| compound | symmetry | theory | reflectance below the gap |
|---|---|---|---|
| tetragonal NpO$_6$Yb$_2$ | No. 136 | ML-DFT-HSE06 | 0.12 |
| HgCrO4 | I41/amd | ML-DFT-HSE06 | 0.13 |